Properties predicted by machine learning for possibly hypothetical materials:

When interstitial Mg in PdO2 (I-42m) is calculated with an ML model of the study of a defect (r²SCAN, against HSE06's band edges, with one trapped carrier's self-interaction removed) (remark: further charges may be stable), the defect formation enthalpy at mid-gap EF under the growth conditions most favourable to the defect is 1.66 eV.
We ran ML-r2SCAN on the (211) face of In5Rh3Ho2 (Ibam) and found that its surface energy is 1.16 J/m^2.
When Pd migration by the interstitial mechanism in Pd (P63/mmc) (path: the easiest) is calculated with ML-r²SCAN on a learned potential's paths, the diffusion energy barrier is 0.34 eV.
When MgCrAu (Cmcm) is calculated with ML-r2SCAN, the formation energy is -0.24 eV per atom.